Crystal  Symmetry  Functional  Result
monoclinic Y2Mo3O12 (yttrium molybdate)  C2/c  ML-DFT-r2SCAN  mean electron mass 3.4 electron masses
tetragonal Pd9Nb2Hf  I4/mmm  ML-PBEsol+SOC  resistivity at 300 K 17.0 μΩ cm